Machine-learning estimates, not calculations

Calculations on Sb on Si's site next to Zn on Si's site in 4H-SiC with ML-predicted HSE06 (remark: shallow levels aren't counted) yield a +1/0 level, VBM-referenced of 0.05 eV.

Calculations on the 1NN complex of Fe on the Al sublattice with a single H interstitial in wurtzite AlN with estimated HSE06 (remark: shallow levels aren't counted) yield a ε(-1/-2) referenced to the valence band edge of 4.19 eV.

With estimated HSE06, we obtain for C on O's site next to I on O's site in monoclinic HfO2 (remark: shallow levels aren't counted) a thermodynamic charge transition level (-1/-3) from the valence band of 5.5 eV.

With ML-estimated HSE06, we obtain for a complex of lithium replacing a boron atom and silicon replacing a boron atom in zinc-blende BN (remark: shallow levels aren't counted) an energy of the +1/0 transition above the valence band top of 0.49 eV.

Calculations on the Li_i-Si_i pair in silicon with ML-predicted HSE06 (remark: shallow levels aren't counted) yield a 0/-1 thermodynamic level (from VBM) of 0.88 eV.

Calculations on As on N's site next to Nb on Ga's site in hexagonal GaN with ML-HSE06 (remark: shallow levels aren't counted) yield a E(+1/0) − E_VBM of 2.59 eV.

With ML-HSE06, we obtain for an extra, interstitial K atom beside substitutional As on the O sublattice in MgO [Fm-3m] (remark: shallow levels aren't counted) a +2/+1 charge-state transition energy above the VBM of 1.85 eV.